Machine-learning estimates, not calculations

Fm-3m K2S(110) on Ima2 Ca2Al2O5(010) by ML-estimated r2SCAN+rVV10 => work of separation 1.16 J/m²
C2221 Y3TaO7(010) on I41/amd In2S3(001) by ML-estimated r2SCAN+rVV10 => work of separation 0.87 J/m²
I41/amd Zr9S2(001) on P42/ncm AuI(001) by ML-estimated r2SCAN+rVV10 (remark: this method failed a lab check: work of separation) => work of separation 1.76 J/m²
CuPd (110) on C40-type TaSi2 (0001) by ML-estimated r2SCAN+rVV10 (remark: this method has passed no lab check, and failed one on pairs that react) => work of separation 4.04 J/m²
CuS2 (100) [Pa-3] grown on SrHg (110) [Pm-3m] by ML-estimated r2SCAN+rVV10 => work of separation 1.87 J/m²
K2Pt (110) [Fm-3m] grown on LaTaO4 (100) [P21/c] by ML-estimated r2SCAN+rVV10 => work of separation 1.09 J/m²
TmIn3 (110) [Pm-3m] grown on In (001) [I4/mmm] by ML-estimated r2SCAN+rVV10 => work of separation 1.42 J/m²
P6/mmm HfB2(0001) on Pm-3m LaMg(100) by ML-estimated r2SCAN+rVV10 => work of separation 4.03 J/m²
CoSn (10-10) [P6/mmm] grown on NiB (111) [Cmcm] by ML-estimated r2SCAN+rVV10 => work of separation 2.79 J/m²
Bi(0001) on AlF3(01−12) (rhombohedral trifluoride structure) by ML-estimated r2SCAN+rVV10 (remark: this method failed a lab check: a work of adhesion's change between two substrates) => work of separation 0.18 J/m²
Pm-3n Cr3Si(110) on Ibam Ba2ZnAs2(010) by ML-estimated r2SCAN+rVV10 (remark: this method failed a lab check: work of separation) => work of separation 1.73 J/m²
TiSb2 (110) [I4/mcm] grown on Bi2O2Se (112) [I4/mmm] by ML-estimated r2SCAN+rVV10 (remark: this method failed a lab check: work of separation) => work of separation 0.94 J/m²
C (0001) [P63/mmc] grown on Pb (100) [Fm-3m] by ML-estimated r2SCAN+rVV10 => work of separation 0.36 J/m²
SnO2 (100) [P42/mnm] grown on SiC2N4 (110) [Pn-3m] by ML-estimated r2SCAN+rVV10 => work of separation 0.42 J/m²
Pm-3m YbHg(110) on I41/amd TiO2(101) by ML-estimated r2SCAN+rVV10 (remark: this method failed a lab check: work of separation) => work of separation 1.86 J/m²
NdPO4 (010) [P21/c] grown on CaF2 (111) [Fm-3m] by ML-estimated r2SCAN+rVV10 => work of separation 0.68 J/m²